ML estimates for possibly hypothetical materials.

* Fr2Pd3S4 [P-1]: ML-r2SCAN+rVV10 formation energy per atom -0.85 eV per atom